Estimated by a model fitted to DFT

Formula & Functional & Remark & Result \\
\hline
rutile-type tin dioxide (100) with an antimony(0001) overlayer & estimated r2SCAN+rVV10 & this method failed a lab check: a work of adhesion's change between two substrates & separation work 0.5 J m-2 \\
Pnma calcium titanate (010)/P42/nmc hafnium oxide (100) & estimated r2SCAN+rVV10 & - & ideal work of separation (W_sep) 1.9 J m-2 \\
Pm-3m trinickel silicide (111)/I4/mcm pentatungsten trisilicide (110) & estimated r2SCAN+rVV10 & - & ideal work of separation (W_sep) 4.4 J m-2 \\
P-6m2 tungsten carbide (10-10)/F-43m TiPtGe(110) & estimated r2SCAN+rVV10 & this method failed a lab check: work of separation & ideal work of separation (W_sep) 3.8 J m-2 \\
molybdenum disilicide-type tungsten disilicide (001) with an iridium(111) overlayer & estimated r2SCAN+rVV10 & this method has passed no lab check, and failed one on pairs that react & separation work 4.7 J m-2 \\
Pm-3m YAg(110)/Pm-3m HoTl(111) & estimated r2SCAN+rVV10 & - & ideal work of separation (W_sep) 1.9 J m-2 \\
C2/m niobium diarsenide (20-1)/Pm-3m cobalt aluminide (110) & estimated r2SCAN+rVV10 & - & ideal work of separation (W_sep) 2.7 J m-2 \\
Pnma SrNbO3(101)/P63/mmc beryllium(0001) & estimated r2SCAN+rVV10 & - & ideal work of separation (W_sep) 1.9 J m-2 \\
P4/mmm MnIr(110)/Pnma dinickel silicide (101) & estimated r2SCAN+rVV10 & - & ideal work of separation (W_sep) 4.3 J m-2 \\
P6/mmm SrPd5(11-21)/I-42d magnesium germanium arsenide (110) & estimated r2SCAN+rVV10 & this method failed a lab check: work of separation & ideal work of separation (W_sep) 2.2 J m-2 \\
Pnnm iron diarsenide (001)/F-43m beryllium selenide (110) & estimated r2SCAN+rVV10 & - & ideal work of separation (W_sep) 0.9 J m-2 \\
Im-3m molybdenum(110)/I-42d cadmium tin arsenide (110) & estimated r2SCAN+rVV10 & this method failed a lab check: work of separation & ideal work of separation (W_sep) 2.6 J m-2 \\
Cmcm scandium monosilicide (010)/Pm-3m LaZn(100) & estimated r2SCAN+rVV10 & - & ideal work of separation (W_sep) 2.1 J m-2 \\
Fm-3m Ni(100) on C2/m Nb6C5(021) & estimated r2SCAN+rVV10 & - & ideal work of separation (W_sep) 3.2 J m-2 \\
Fm-3m actinium(111)/P213 cobalt monosilicide (111) & estimated r2SCAN+rVV10 & - & ideal work of separation (W_sep) 2.9 J m-2 \\
Fm-3m potassium chloride (110)/Fd-3m carbon(100) & estimated r2SCAN+rVV10 & - & ideal work of separation (W_sep) 0.8 J m-2 \\
Hf-terminated orthorhombic perovskite-type strontium hafnate (010) with a sodium(110) overlayer & estimated r2SCAN+rVV10 & this method failed a lab check: a work of adhesion's change between two substrates & separation work 0.7 J m-2 \\
Re-terminated rhenium diboride-type rhenium diboride (0001) with a chromium(110) overlayer & estimated r2SCAN+rVV10 & this method has passed no lab check, and failed one on pairs that react & separation work 5.4 J m-2 \\
P6/mmm yttrium disilicide (10-10)/Fm-3m potassium hexafluorosilicate (111) & estimated r2SCAN+rVV10 & this method failed a lab check: work of separation & ideal work of separation (W_sep) 0.2 J m-2 \\
R-3m NaRhO2(0001)/I4/mmm Na2HgO2(001) & estimated r2SCAN+rVV10 & - & ideal work of separation (W_sep) 0.8 J m-2 \\
Pbcn divanadium carbide (110)/Pm-3m iron rhodium (110) & estimated r2SCAN+rVV10 & - & ideal work of separation (W_sep) 4 J m-2 \\
I41md niobium phosphide (001)/P63/mmc PtSb(10-10) & estimated r2SCAN+rVV10 & - & ideal work of separation (W_sep) 2.6 J m-2 \\
I4/mcm pentamolybdenum trisilicide (101)/Pbcn dimolybdenum carbide (010) & estimated r2SCAN+rVV10 & - & ideal work of separation (W_sep) 5.1 J m-2 \\
Pnma PtGe(011) on Im-3m W(110) & estimated r2SCAN+rVV10 & - & ideal work of separation (W_sep) 3.5 J m-2 \\